Estimates for ideal, clean interfaces

Formula & Method & Remark & Work of separation (WoS) [J m⁻²] \\
\hline
CsCl-type HoHg(110)/kesterite Cu$_{2}$ZnSnS$_{4}$(100) stack & ML-estimated r2SCAN+rVV10 & this method failed a lab check: work of separation & 2.27 \\
cubic LaH$_{2}$(110)/orthorhombic TiSi(001) stack & ML-estimated r2SCAN+rVV10 & - & 1.57 \\
Fm-3m Pb(111) on P63/mmc Ru(10-10) & ML-estimated r2SCAN+rVV10 & - & 2.86 \\
tetragonal TiAl(101)/monoclinic Cu$_{2}$SiS$_{3}$(010) stack & ML-estimated r2SCAN+rVV10 & this method failed a lab check: work of separation & 2.1 \\